Machine-learning estimates, not calculations

## CaF2 (Fm-3m), one Si atom in place of a host Ca atom in the first coordination shell of the Nb-on-Ca substitution
ML-predicted HSE06 results
remark: shallow levels aren't counted
transition level below conduction band (+5/+4): 6.64 eV